ordered K0.5Rb0.5MgMnAs2 (Pma2); ML-DFT-r2SCAN; ⟨ε_2^inter⟩ (800–2500 nm) 5.2